Learned estimates of DFT results

formula, symmetry, case, functional, remark, result
amorphous Al50Ti40La10 oxide, -, -, an ML model of a learned potential, -, mass per unit volume 4.05 g/cm3
Na0.5Ag0.5NbO3/BaTiO3 interface (substrate: PbSnO3(001)), -, -, an ML model of a dielectric-dependent hybrid+SOC, this method failed a lab check, CBO (BaTiO3 relative to Na0.5Ag0.5NbO3) 0.23 eV
SmMgGe, #139, (1 1 0) surface, ML-DFT (r2SCAN), -, γ_surf 1.10 J/m2
Cu3(PO4)2, P-1, -, ML-hybrid DFT (HSE06), -, predicted band-gap energy 3.82 eV